Surrogate-model predictions

ZnGeAs2(110) on top of ilmenite-type CaSnO3(10-14) by ML-predicted r²SCAN+rVV10 => work of separation 1.2 J/m²
LaGa2(0001) on top of HgPo(100) by ML-predicted r²SCAN+rVV10 => work of separation 2.4 J/m²
ScPd3(110) on top of GaP(110) by ML-predicted r²SCAN+rVV10 (remark: this method failed a lab check: work of separation) => work of separation 2.4 J/m²
Pc Ag2ZnSiS4(010) on Pnma YCuS2(100) by ML-predicted r²SCAN+rVV10 => work of separation 0.8 J/m²
Ru(10-11) on top of Cu6Sn5(110) by ML-predicted r²SCAN+rVV10 => work of separation 3.4 J/m²
YCu5(10-10) on top of BaPd(010) by ML-predicted r²SCAN+rVV10 => work of separation 1.5 J/m²
PdAs2(100) on top of Hf3Te2(001) by ML-predicted r²SCAN+rVV10 => work of separation 0.4 J/m²
Fe2B(001) on top of NiSi3P4(100) by ML-predicted r²SCAN+rVV10 (remark: this method failed a lab check: work of separation) => work of separation 3.2 J/m²
YH2(110) on top of Na3Sb(0001) by ML-predicted r²SCAN+rVV10 (remark: this method failed a lab check: work of separation) => work of separation 0.8 J/m²
IrGe(011) on top of PtGe(001) by ML-predicted r²SCAN+rVV10 => work of separation 3.1 J/m²
InSe(0001) (P6_3/mmc) on top of RbBr(100) by ML-predicted r²SCAN+rVV10 => work of separation 0.2 J/m²
Pm-3m NdHg(111) on Pm-3m HfIr3(111) by ML-predicted r²SCAN+rVV10 => work of separation 3.4 J/m²
NiTe2(0001) on top of V(110) by ML-predicted r²SCAN+rVV10 => work of separation 2.7 J/m²
P6/mmm MgB2(0001) on I4/mmm Gd2BiO2(101) by ML-predicted r²SCAN+rVV10 => work of separation 2.1 J/m²
I41md NbAs(101) on I-42d CuAlS2(101) by ML-predicted r²SCAN+rVV10 (remark: this method failed a lab check: work of separation) => work of separation 1.7 J/m²
Pt(110) on top of Rb2HgO2(101) by ML-predicted r²SCAN+rVV10 (remark: this method failed a lab check: work of separation) => work of separation 1.2 J/m²
P-3m1 PtTe2(0001) on Cccm SrGa2Te4(110) by ML-predicted r²SCAN+rVV10 (remark: this method failed a lab check: work of separation) => work of separation 0.3 J/m²
Y(0001) in contact with Sc2O3(110) by ML-predicted r²SCAN+rVV10 (remark: this method failed a lab check: a work of adhesion's change between two substrates) => work of separation 1.7 J/m²
LaTe(100) on top of CaSO4(010) by ML-predicted r²SCAN+rVV10 (remark: this method failed a lab check: work of separation) => work of separation 0.4 J/m²
RuAl(100) on top of CsCl(100) by ML-predicted r²SCAN+rVV10 (remark: this method failed a lab check: work of separation) => work of separation 0.9 J/m²
ZrSi2(001) on top of cubic C(100) by ML-predicted r²SCAN+rVV10 (remark: this method failed a lab check: work of separation) => work of separation 3.7 J/m²
SnO2(100) on top of AlInP2(100) [zincblende (110)] by ML-predicted r²SCAN+rVV10 => work of separation 1.8 J/m²
BeF2(10-10) on top of BaAu2O4(110) by ML-predicted r²SCAN+rVV10 => work of separation 1.1 J/m²
LiGa(110) on top of Y5Ge3(10-10) by ML-predicted r²SCAN+rVV10 => work of separation 1.8 J/m²
CuAl2(101) on top of PtSn(10-10) by ML-predicted r²SCAN+rVV10 => work of separation 2 J/m²
LaYO3(100) on top of Ag2O(110) by ML-predicted r²SCAN+rVV10 => work of separation 1.4 J/m²
SiO2(001) (I-42d) on top of Si2CN4(100) by ML-predicted r²SCAN+rVV10 => work of separation 1.1 J/m²
Sc2C(0001) on top of ThRh3(111) by ML-predicted r²SCAN+rVV10 => work of separation 3.4 J/m²
Nb3S4(11-20) on top of MgAu(100) by ML-predicted r²SCAN+rVV10 => work of separation 1.4 J/m²
Hf3AlN(021) on top of Au(100) by ML-predicted r²SCAN+rVV10 => work of separation 4 J/m²
Pnma TiB(001) on I4/mmm Ba2ZrS4(001) by ML-predicted r²SCAN+rVV10 (remark: this method failed a lab check: work of separation) => work of separation 1.6 J/m²
Ni2Si(001) on top of TiO2(101) (I4_1/amd) by ML-predicted r²SCAN+rVV10 (remark: this method failed a lab check: work of separation) => work of separation 1.6 J/m²